At the ML-DFT (r2SCAN) level, KAgSb2TeRuSe5 (space group P-1) shows a ΔEf with SOC of -0.43 eV atom⁻¹.